Calculated results with some random noise added

Crystal, Space group, Case, Functional, Remark, Result
diamond cubic Si, Fd-3m, B_Si-Cr_i complex, approximate HSE06, -, defect-pair binding energy for B_Si(-1) + Cr_i(+1) + h⁺ → B_Si–Cr_i(+1) 0.71 eV
hexagonal BN, -, C on N's site next to interstitial H, approximate HSE06, -, binding energy (positive if they attract) (between neutral defects) 3.75 eV
α-Al2O3, -, F on the O sublattice and F substituting for O on neighbouring sites, approximate HSE06, -, charge-neutral pair binding energy 2.6 eV
wurtzite GaN, -, 1NN complex of the V_Ga defect with a single As atom replacing N, approximate HSE06, As_N–v_Ga can rearrange into a lower defect, "energy lowering upon pairing, As_N(0) + v_Ga(-2) → As_N–v_Ga(-2) 2.49 eV"
polar orthorhombic HfO2, -, interstitial H atom directly beside the H_i defect, approximate HSE06, -, binding energy for H_i(-1) + H_i(-1) → H_i–H_i(-2) 0.37 eV
4H-SiC, -, interstitial O paired with interstitial O, approximate HSE06, O_i–O_i(+2) can rearrange into a lower defect, complex binding energy for total charge +2 1.32 eV
HfZrO4, Pc, "nearest-neighbor pair of W substituting for Hf and a La_Hf substitution, an ordered alloy", approximate HSE06, some electrons of La_Hf–W_Hf(-5) may be the host's own; La_Hf–W_Hf(-5) may not be converged; some electrons of W_Hf(-4) may be the host's own, binding energy of the complex formed via La_Hf(-1) + W_Hf(-4) → La_Hf–W_Hf(-5) 0.62 eV
zincite (ZnO), -, nearest-neighbor pair of Sn replacing a Zn atom and a Mg_Zn substitution, approximate HSE06, -, energy gain upon Mg_Zn(0) + Sn_Zn(+1) → Mg_Zn–Sn_Zn(+1) 0.12 eV
zinc-blende GaAs, -, S occupying one As site immediately neighbouring the As vacancy, approximate HSE06, S_As–v_As(-1) can rearrange into a lower defect; the host may rearrange around S_As–v_As(-1); S_As–v_As can rearrange into a lower defect; v_As can rearrange into a lower defect, complex binding energy with E_F at the conduction band's bottom 0.41 eV
beta-Ga2O3, C2/m, Fe_Ga-Li_Ga pair, approximate HSE06, -, stabilization energy of the pair in Fe_Ga(0) + Li_Ga(-1) → Fe_Ga–Li_Ga(-1) 0.4 eV
monoclinic ZrO2, -, H at an interstitial site immediately neighbouring the Si-on-Zr substitution, approximate HSE06, -, "binding energy, neutral complex from neutral partners 0.74 eV"
"crystalline InGaZnO4, with Ga and Zn ordered in rows", -, Sn on Ga's site next to interstitial H, approximate HSE06, -, neutral-state association energy 0.22 eV
hexagonal La2O3, -, nearest-neighbor pair of a hydrogen atom at an interstitial site and a missing lanthanum atom, approximate HSE06, -, energy gain upon v_La(-3) + H_i(+1) → v_La–H_i(-2) 1.47 eV
zinc-blende InP, -, Mg atom occupying an In site next to a Se_P substitution, approximate HSE06, -, equilibrium binding energy at mid-gap 0.35 eV